These calculated values have been blurred a little, so none is exact

- wurtzite GaN (P63mc), C on N's site next to Ca on Ga's site: approximate HSE06 binding energy E_b (energy cost of separating the pair) for (C_N–Ca_Ga)^-2 from C_N^-1 + Ca_Ga^-1 -0.75 eV
- c-boron nitride, H_i–C_N center: approximate HSE06 binding energy E_b (energy cost of separating the pair) for neutral pair from neutral constituents 5.55 eV
- bixbyite diindium trioxide, Ga_In–Al_In center: approximate HSE06 binding energy E_b (energy cost of separating the pair) for (Al_In–Ga_In)^0 from Al_In^0 + Ga_In^0 0.13 eV
- wurtzite AlN (P63mc), O on N's site next to Zr on Al's site: approximate HSE06 charge-state transition level (−2/−1) referenced to the VBM 5.05 eV
- hcp titanium, diffusion of the Nb_Ti-V_Ti complex: approximate r2SCAN migration barrier in the (0 0 1) plane 0.4 eV
- A-lanthanum sesquioxide, V_La–Zr_La center: approximate HSE06 (remark: the host may rearrange around Zr_La–v_La(-4); Zr_La–v_La(-4) may not be converged) binding energy E_b (energy cost of separating the pair) for (Zr_La–V_La)^-4 from Zr_La^-1 + V_La^-3 0.27 eV
- o-hafnium(IV) oxide (#29), N_O–Al_Hf center: approximate HSE06 (remark: Al_Hf–N_O(+4) has rearranged away from the named sites; the host may rearrange around N_O(+5); N_O(+5) may not be converged) binding energy E_b (energy cost of separating the pair) for (Al_Hf–N_O)^+4 from Al_Hf^-1 + N_O^+5 3.43 eV
- zinc-blende gallium monophosphide, migration of the bromine interstitial, 1- charge state: approximate r2SCAN (remark: The lowest form's or the saddle's largest moves, in the smaller cell and then in HSE06, add up to over 0.8 Å, so HSE06's value is less sure) migration barrier in all three dimensions 1.94 eV
- InGaZnO4 (P2/m), Si on Ga's site next to a vacancy of Ga, an ordered alloy: approximate HSE06 (remark: Si_Ga–v_Ga can rearrange into a lower defect; the host may rearrange around v_Ga(0); v_Ga can rearrange into a lower defect) binding energy E_b (energy cost of separating the pair) for neutral pair from neutral constituents 2.19 eV
- MgO (Fm-3m), N on O's site next to N on O's site: approximate HSE06 binding energy E_b (energy cost of separating the pair) for neutral pair from neutral constituents 0.73 eV
- rutile titanium(IV) oxide, V_O–Mg_Ti center: approximate HSE06 (remark: sensitive to the host's soft mode) binding energy E_b (energy cost of separating the pair) for neutral pair from neutral constituents 5.62 eV
- rutile tin(IV) oxide, migration of the nitrogen interstitial, 1+ charge state, unpaired electrons: 2: approximate HSE06 (remark: If the spin changes on the way, to 0 unpaired electrons, the barrier in r2SCAN could be as low as 1.06 eV; If the spin changes on the way, to 0 unpaired electrons, the barrier in HSE06 could be as low as 1.03 eV) E_m along [1 -1 0] 1.83 eV
- rhombohedral yttrium oxide fluoride, migration of the bromine interstitial, 1+ charge state: approximate r2SCAN migration barrier in all three dimensions 1.75 eV
- alpha-quartz silicon(IV) oxide, N_O–B_Si center: approximate HSE06 charge-state transition level (−1/0) referenced to the VBM 3.62 eV
- HfZrO4 (hafnium zirconate) (#7), Mg_Hf–Al_Hf center, compositionally ordered alloy: approximate HSE06 binding energy E_b (energy cost of separating the pair) for E_F at the CBM 0.3 eV
- beta-gallium sesquioxide, Sn_Ga–N_O center: approximate HSE06 binding energy E_b (energy cost of separating the pair) for neutral pair from neutral constituents 2.81 eV